# Output of a DFT surrogate for real and hypothetical materials (not first-principles results)

Calculations on Sc4MgAs5 [I4/m, tetragonal] with ML-DFT-r2SCAN yield a reflectivity (550 nm) of 37.8 %.
Calculations on Ba6Ge2OF [Fm-3m, cubic] with ML-r2SCAN+rVV10 yield a reflectivity (550 nm) of 39.0 %.